Surrogate-model predictions

Task: estimate the ML-predicted HSE06 result for the Ta_Zr-Ni_i complex in monoclinic ZrO2 (remark: shallow levels aren't counted).
Answer: position of the +1/0 level above the VBM 4.45 eV

Task: estimate the ML-estimated HSE06 result for the nearest-neighbour pair of one Nb atom in place of a host Ga atom and a single Sn atom replacing Ga in wurtzite GaN (remark: shallow levels aren't counted).
Answer: +3/+2 level, VBM-referenced 1.61 eV

Q: What does ML-estimated HSE06 give for a complex of the Ga-on-Si substitution and an interstitial H atom at nearest-neighbour separation in α-quartz SiO2 (remark: shallow levels aren't counted)?
A: The ε(0/-2) referenced to the valence band edge is 6.44 eV.

Q: What does surrogate r2SCAN give for vacancy-mediated vanadium diffusion on the tantalum sublattice in rocksalt tantalum(IV) carbide (Fm-3m)?
A: The migration barrier is 4.61 eV.

Task: estimate the surrogate r2SCAN result for interstitial Ta, q = +1 in BAs (F-43m) (zinc-blende).
Answer: rate-limiting migration barrier 2.63 eV

Task: estimate the ML-estimated HSE06 result for substitutional As on the Ga sublattice beside Al in place of one Ga atom in zinc-blende GaAs (F-43m).
Answer: stabilization energy of the pair in Al_Ga(0) + As_Ga(+2) → Al_Ga–As_Ga(+2) -0.01 eV

Q: What does surrogate r2SCAN give for the +3 state of vacancy-mediated I_As (V_As partner) in AlAs (zinc-blende)?
A: The rate-limiting migration barrier is 2.64 eV.

Q: What does surrogate HSE06 give for the C_i defect and Mo at a site normally held by Al on neighbouring sites in wurtzite AlN (P63mc)?
A: The energy gain upon Mo_Al(0) + C_i(0) → Mo_Al–C_i(0) is 2.31 eV.

Q: What does ML-HSE06 give for interstitial Be as a nearest neighbour of one Ag atom in place of a host Si atom in zircon-type ZrSiO4 (remark: shallow levels aren't counted)?
A: The energy of the 0/-1 transition above the valence band top is 2.1 eV.

Task: estimate the estimated HSE06 result for the F_i-Li_i complex in monoclinic HfO2 (remark: shallow levels aren't counted).
Answer: transition level for +1/0 relative to the VBM 1.04 eV

Task: estimate the ML-predicted HSE06 result for the first-neighbour pair formed by substitutional Na on the Si site and a vacancy left by a missing O atom in hafnon, HfSiO4.
Answer: association energy for Na_Si(+1) + v_O(+2) → Na_Si–v_O(+3) 2.06 eV

Q: What does ML-predicted HSE06 give for a nearest-neighbor pair of an extra, interstitial nitrogen atom and a Co_i interstitial in silicon?
A: The charge-neutral pair binding energy is 1.79 eV.

Q: What does ML-estimated HSE06 give for a single Ta atom replacing Mo as a nearest neighbour of I substituting for S in 2H-MoS2?
A: The binding energy (positive if they attract) (I_S(+1) + Ta_Mo(-1) → I_S–Ta_Mo(0)) is 0.55 eV.

Task: estimate the ML-predicted r2SCAN result for vacancy-mediated Mn_Si (V_Si partner) in NiSi (orthorhombic).
Answer: diffusion barrier 1.8 eV

Task: estimate the ML-estimated r2SCAN result for the +2 state of Co on interstitial sites in anatase TiO2.
Answer: migration barrier 0.82 eV

Q: What does estimated HSE06 give for the nearest-neighbour configuration of B on the In sublattice and the Re_Zn substitutional defect in InGaZnO4 (P2/m) (an ordered alloy)?
A: The binding energy evaluated at the valence band's top is 0.13 eV.

Task: estimate the ML-predicted HSE06 result for Mg on C's site next to interstitial N in cubic diamond (C).
Answer: binding energy evaluated at the valence band's top 3.76 eV

Task: estimate the ML-estimated HSE06 result for a complex of titanium on the silicon site and a C_i interstitial in 4H-SiC.
Answer: binding energy of the complex formed via Ti_Si(0) + C_i(+1) → Ti_Si–C_i(+1) 0.96 eV

Task: estimate the surrogate HSE06 result for the Ga_La-In_La pair in A-type La2O3.
Answer: defect-pair binding energy for Ga_La(0) + In_La(0) → Ga_La–In_La(0) 0.25 eV

Task: estimate the ML-estimated HSE06 result for substitutional Ga on the P sublattice paired with Sn at an In site in zinc-blende InP.
Answer: complex binding energy, Ga_P(+1) + Sn_In(+1) → Ga_P–Sn_In(+2) 0.04 eV

Q: What does ML-HSE06 give for an O_i interstitial beside an In atom occupying an Y site in bixbyite Y2O3 (remark: shallow levels aren't counted)?
A: The transition level above valence band (0/-2) is 2.1 eV.

Q: What does ML-HSE06 give for C on Ge's site next to P on Ge's site in rutile GeO2 (P42/mnm)?
A: The complex binding energy with E_F at the valence band's top is 0.4 eV.

Q: What does estimated HSE06 give for the Ca_Be-Ga_Be pair in wurtzite BeO (P63mc) (remark: shallow levels aren't counted)?
A: The E(+1/-1) − E_VBM is 7.1 eV.

Q: What does surrogate HSE06 give for substitutional Si on the Cu site paired with one Li atom in an interstitial position at nearest-neighbour distance in cuprite Cu2O?
A: The charge-conserving binding energy for Si_Cu(0) + Li_i(+1) → Si_Cu–Li_i(+1) is 0.19 eV.

Task: estimate the ML-HSE06 result for sodium in place of one gallium atom next to sulfur at a phosphorus site in zinc-blende GaP (remark: shallow levels aren't counted).
Answer: thermodynamic charge transition level (0/-1) from the valence band 0.24 eV

Q: What does surrogate HSE06 give for a complex of a Cu_i interstitial and a nickel atom at an interstitial site in bixbyite Sc2O3 (remark: shallow levels aren't counted)?
A: The ε(+4/+3) referenced to the valence band edge is 1.56 eV.

Task: estimate the ML-HSE06 result for the 1NN complex of the Na_i defect with the Zn vacancy in ZnTe (F-43m).
Answer: energy lowering upon pairing, v_Zn(-1) + Na_i(+1) → v_Zn–Na_i(0) 0.64 eV

Task: estimate the surrogate HSE06 result for a Na_i interstitial beside an extra, interstitial C atom in rock-salt MgO (remark: shallow levels aren't counted).
Answer: charge transition level (0/-1) below the conduction band minimum 1.78 eV

Q: What does surrogate r2SCAN give for interstitial Hf with charge +2 in SnO (tetragonal)?
A: The kinetic barrier to long-range diffusion is 1.1 eV.

Task: estimate the ML-HSE06 result for one Sc atom in place of a host Zr atom paired with K at a site normally held by Zr at nearest-neighbour distance in Hf0.5Zr0.5O2 in hafnia's polar orthorhombic form, with Hf and Zr in alternate (001) planes.
Answer: binding energy of the neutral pair 0.98 eV

Task: estimate the ML-estimated HSE06 result for Re on W's site next to interstitial C in bulk 2H-WSe2 (remark: shallow levels aren't counted).
Answer: energy of the 0/-1 transition below the conduction band bottom 0.22 eV

Q: What does ML-predicted r2SCAN give for Bi on Al moving with a neighbouring V_Al in fcc Al?
A: The rate-limiting migration barrier is 1.01 eV.